BKNaO5Ta (P4/nmm, tetragonal) by ML-r2SCAN -> ion-clamped dielectric constant 3.0
Al3As11Be2P14Te2 (Pbcm, orthorhombic) by ML-r2SCAN -> ion-clamped dielectric constant 10
barium indate (C2/c, monoclinic) by ML-HSE06 -> ion-clamped dielectric constant 4.0
PbPdO2 (Pccm) by ML-r2SCAN -> r2SCAN-calculated ε_inf 9
At2BrCN2O9 (Pnma, orthorhombic) by ML-r²SCAN and r²SCAN+rVV10 -> ion-clamped dielectric constant 4.4
Sr2MnHfO6 (P21/c) by ML-r²SCAN+U and HSE06 -> ion-clamped dielectric constant 4.9
tin (P4_32_12, tetragonal) by ML-r2SCAN -> ion-clamped dielectric constant 32
CuMo14O77V13 (R3, rhombohedral) by ML-r2SCAN -> r2SCAN-calculated ε_inf 5.7
AsNiO8PSr2 (C222_1, orthorhombic) by ML-r²SCAN+U and HSE06 -> ion-clamped dielectric constant 2.9
CrLa3MoO6S3 (P6_3/m, hexagonal) by ML-HSE06 -> ion-clamped dielectric constant 6.0
Ba2S2Se2Si (P-43n, cubic) by ML-r²SCAN and r²SCAN+rVV10 -> ion-clamped dielectric constant 4.7
I5PZn2 (C2/c, monoclinic) by ML-r²SCANh -> ion-clamped dielectric constant 4.7
Mg2N10Sr3Zr5 (P4mm, tetragonal) by ML-r2SCAN -> r2SCAN-calculated ε_inf 7.1
Ba2S3Sr (P-3m1, trigonal) by ML-HSE06 -> ion-clamped dielectric constant 4.3
Al5Ca2Cu3O12 (P3_121, trigonal) by ML-r²SCANh -> ion-clamped dielectric constant 3.6
Ag2F6FeNa (Ima2, orthorhombic) by ML-HSE06 -> ion-clamped dielectric constant 2.6